Estimated by a model fitted to DFT

{"formula": "P4/mmm SrNb₄O₆(001)/P4/nmm LaOF(101)", "xc": "ML-predicted r²SCAN+rVV10", "remark": "this method failed a lab check: work of separation", "work per unit area to separate the interface into two free surfaces [J m-2]": 1}
{"formula": "P3̄m1 SiTe₂(0001)/P6/mmm NdGa₂(101̄1)", "xc": "ML-predicted r²SCAN+rVV10", "work per unit area to separate the interface into two free surfaces [J m-2]": 1.29}
{"formula": "Pnma CaZrO3(010) on I-4 Cu2ZnSnSe4(100)", "xc": "ML-predicted r²SCAN+rVV10", "work per unit area to separate the interface into two free surfaces [J m-2]": 0.56}
{"formula": "Fm-3m K2S(110) on P63/mmc LaSeF(0001)", "xc": "ML-predicted r²SCAN+rVV10", "work per unit area to separate the interface into two free surfaces [J m-2]": 0.9}
{"formula": "Fm-3m Al(100) on R32 Ni3S2(10-11)", "xc": "ML-predicted r²SCAN+rVV10", "work per unit area to separate the interface into two free surfaces [J m-2]": 2.03}
{"formula": "P4/mmm CuAu(001) on Cmmm Nb5B6(010)", "xc": "ML-predicted r²SCAN+rVV10", "work per unit area to separate the interface into two free surfaces [J m-2]": 4.21}
{"formula": "Fd-3m LaRh2(110) on F-43m AlSb(110)", "xc": "ML-predicted r²SCAN+rVV10", "remark": "this method failed a lab check: work of separation", "work per unit area to separate the interface into two free surfaces [J m-2]": 2.17}
{"formula": "R3̄m LiCoO₂(101̄4)/Fm3̄m AgCl(100)", "xc": "ML-predicted r²SCAN+rVV10", "work per unit area to separate the interface into two free surfaces [J m-2]": 0.77}
{"formula": "P6₂22 TaGe₂(101̄0)/Pna2₁ BiInO₃(010)", "xc": "ML-predicted r²SCAN+rVV10", "remark": "this method failed a lab check: work of separation", "work per unit area to separate the interface into two free surfaces [J m-2]": 2.1}
{"formula": "Pbca ZnSb(100) on Fm-3m KF(100)", "xc": "ML-predicted r²SCAN+rVV10", "work per unit area to separate the interface into two free surfaces [J m-2]": 0.15}
{"formula": "Fm-3m NdTe(100) on Pmc21 AlGaN2(010) [wurtzite (10-10)]", "xc": "ML-predicted r²SCAN+rVV10", "remark": "this method failed a lab check: work of separation", "work per unit area to separate the interface into two free surfaces [J m-2]": 1.38}
{"formula": "Fm-3m Co2MnSi(111) on Cmcm TiSi2(021)", "xc": "ML-predicted r²SCAN+rVV10", "work per unit area to separate the interface into two free surfaces [J m-2]": 4.43}